formula & space group & functional & remark & result \\
\hline
orthorhombic Er6Co2Al & Immm & ML-r²SCAN & 4f moments left out & spin polarisation of current 1 % \\
YCuS2(100)/Ga2AsP(001) [zincblende (100)] & - & ML-r2SCAN+rVV10 with HSE06 band edges & - & conduction offset (film less substrate) -0.26 eV \\
orthorhombic Ti5Mn15Cu4W16 & Pmma & ML-r²SCAN & - & formation energy with spin-orbit coupling 0.01 eV/atom \\
trigonal Ca2Ir3AuGe4 & P321 & ML-r²SCAN & - & interband ε2 (0.5 eV) 77 \\